Within ML-r²SCAN, a-Si-Ti-Ta-La-O-N (cation ratio Si:Ti:Ta:La = 51:32:11:6, N/(N+O) = 0.21) (remark: a learned potential made the glass) is found to have a ΔEf of -2.56 eV atom⁻¹.

A neutral Ru vacancy in Y2Hf9NbRu12 [Pmmm] (Ru-rich) was studied in ML-r²SCAN, where its formation enthalpy equals 1.96 eV.